cesium magnesium germanide Cs2MgGe4 (Cmcm) by ML-DFT-r2SCAN -> mh* (DOS) 2.70 m₀